Machine-learning estimates, not calculations

An aluminum-on-titanium substitution adjacent to a boron-on-titanium substitution (AlTi–BTi) in rutile titanium dioxide (P42/mnm) was studied in estimated HSE, where its pair binding energy ((Al_{Ti}–B_{Ti})^{•} formed from Al_{Ti}^{×} + B_{Ti}^{•}, positive means attraction) equals 0.85 eV.
Al on Si's site next to W on Si's site in HfSiO4 (I41/amd) was studied in ML-HSE, where its pair binding energy (E_F at the CBM, positive means attraction) equals -1.11 eV.
A tantalum-on-aluminum substitution adjacent to an oxygen interstitial (Ta_{Al}–O_{i}) in zinc-blende aluminum arsenide was studied in surrogate HSE, where its pair binding energy (E_F at midgap, positive means attraction) equals 0.3 eV.
A germanium-on-aluminum substitution adjacent to a molybdenum-on-aluminum substitution (GeAl–MoAl) in 2H-aluminum nitride was studied in ML-HSE, where its pair binding energy ((Ge_{Al}–Mo_{Al})′ formed from Ge_{Al}′ + Mo_{Al}^{×}, positive means attraction) equals 0.91 eV.